Approximate values from a learned model for possibly hypothetical materials

We ran ML-DFT-HSE06 on silicon replacing vanadium in Cs6Ho2V3Sb3Se3S15 (Cm) (remark: further charges may be stable; 4f levels left out) and found that its transition level above valence band (0/-1) is 0.76 eV.
When a vacancy on the oxygen sublattice in Ac3AlO6 (Cmc2_1) is calculated with ML-r2SCAN with HSE06 band edges (remark: further charges may be stable), the transition level above valence band (0/-1) is 5.18 eV.
When W on Ta's site in Sr2GaTaO6 (I4/m) is calculated with ML-DFT-HSE06 (remark: further charges may be stable), the transition level above valence band (0/-1) is 4.35 eV.
When niobium replacing tin in BeSnAsP (I2_12_12_1) is calculated with ML-DFT-HSE06 (remark: further charges may be stable), the transition level above valence band (0/-1) is 0.94 eV.
When cobalt replacing scandium in scandium sesquiselenide (Sc2Se3) (C2/m) is calculated with ML-r2SCAN with HSE06 band edges (remark: further charges may be stable), the transition level above valence band (0/-1) is 0.48 eV.
When a vacancy on the arsenic sublattice in Be2Sn2As3P (C2) is calculated with ML-r2SCAN with HSE06 band edges (remark: further charges may be stable), the transition level above valence band (0/-1) is 0.83 eV.
We ran ML-DD-RSH-CAM on tellurium replacing sulfur in ordered Hg0.4Zn0.6S (C2) (remark: further charges may be stable) and found that its transition level above valence band (0/-1) is 2.61 eV.
When N vacancy in ScAl3N4 (Pmn21) is calculated with ML-DFT-HSE06 (remark: further charges may be stable), the transition level above valence band (0/-1) is 4.15 eV.
When aluminum replacing hafnium in Ca2HfO4 (Pbam) is calculated with ML-DFT-HSE06 (remark: further charges may be stable), the transition level above valence band (0/-1) is 0.92 eV.
We ran ML-DFT-HSE06 on iridium replacing nitrogen in Al11O15N (P1) (remark: further charges may be stable) and found that its transition level above valence band (0/-1) is 4.77 eV.
When Zn on Cu's site in CuLuO2 (R-3m) is calculated with ML-DFT-HSE06 (remark: further charges may be stable), the transition level above valence band (0/-1) is 2.78 eV.
We ran ML-r2SCAN+rVV10 with HSE06 band edges on Al vacancy in NaLiAl2Te4 (I-42m) (remark: further charges may be stable) and found that its transition level above valence band (0/-1) is 0.75 eV.
When a vacancy on the oxygen sublattice in tantalum oxide phosphate (TaO(PO4)) (P2_12_12_1) is calculated with ML-DD-RSH-CAM (remark: further charges may be stable), the transition level above valence band (0/-1) is 5.96 eV.
When indium replacing tellurium in Mg3Te2Se (Cc) is calculated with ML-r2SCAN+rVV10 with HSE06 band edges (remark: further charges may be stable), the transition level above valence band (0/-1) is 2.12 eV.
When a carbon substitutional in arsenic (As) (P-1) is calculated with ML-DD-RSH-CAM (remark: further charges may be stable), the transition level above valence band (0/-1) is 0.48 eV.
When Te on Br's site in PbGa2I2Br2 (I-42m) is calculated with ML-r2SCAN+rVV10 with HSE06 band edges (remark: further charges may be stable), the transition level above valence band (0/-1) is 0.37 eV.
When F vacancy in Sr2Y(CO3)2F3 (Pbcn) is calculated with ML-r2SCAN with HSE06 band edges (remark: further charges may be stable), the transition level above valence band (0/-1) is 6.19 eV.
When a sodium antisite on the nickel site in Na2Ni2(SO4)3 (Pbcn) is calculated with ML-DD-RSH-CAM (remark: further charges may be stable), the transition level above valence band (0/-1) is 2.45 eV.
We ran ML-r2SCAN with HSE06 band edges on bismuth replacing tin in Be2SnGeP4 (I-4) (remark: further charges may be stable) and found that its transition level above valence band (0/-1) is 1.29 eV.
We ran ML-DFT-HSE06 on Pd on Si's site in Si2ON2 (C2) (remark: further charges may be stable) and found that its transition level above valence band (0/-1) is 2.25 eV.
We ran ML-r2SCAN with HSE06 band edges on a vacancy on the vanadium sublattice in VN3O10 (C2) (remark: further charges may be stable) and found that its transition level above valence band (0/-1) is 2.21 eV.
When a vacancy on the hydrogen sublattice in SiNH (R3m) is calculated with ML-r2SCAN with HSE06 band edges (remark: further charges may be stable), the transition level above valence band (0/-1) is 3.45 eV.
When C on N's site in Hf2CuH12I2N4 (P21/m) is calculated with ML-DFT-HSE06 (remark: further charges may be stable), the transition level above valence band (0/-1) is 1.29 eV.
When Li on Zn's site in AgCuZnSnTe4 (I-4) is calculated with ML-DFT-HSE06 (remark: further charges may be stable), the transition level above valence band (0/-1) is 0.04 eV.
When a gallium interstitial in gallium mononitride (GaN) (P4_2/mnm) is calculated with ML-r2SCAN with HSE06 band edges (remark: further charges may be stable), the transition level above valence band (0/-1) is 3.33 eV.
When Ni on Ag's site in AgZn2InTe4 (I-4) is calculated with ML-DFT-HSE06 (remark: further charges may be stable), the transition level above valence band (0/-1) is 1.42 eV.
We ran ML-DFT-HSE06 on Li on Zn's site in BeZnSi2P4 (I-4) (remark: further charges may be stable) and found that its transition level above valence band (0/-1) is 0.05 eV.
We ran ML-r2SCAN with HSE06 band edges on nickel replacing zinc in zinc thioindate (ZnIn2S4) (I-4) (remark: further charges may be stable) and found that its transition level above valence band (0/-1) is 2.25 eV.
When O vacancy in C10H11ClN3O4P (P-1) is calculated with ML-DFT-HSE06 (remark: further charges may be stable), the transition level above valence band (0/-1) is 3.54 eV.
When cobalt replacing zinc in KNaZn2P2 (P-3m1) is calculated with ML-r2SCAN+rVV10 with HSE06 band edges (remark: further charges may be stable), the transition level above valence band (0/-1) is 1.14 eV.
We ran ML-DD-RSH-CAM on a vacancy on the sulfur sublattice in Ag3TaSe2S2 (Cmm2) (remark: further charges may be stable) and found that its transition level above valence band (0/-1) is 2.92 eV.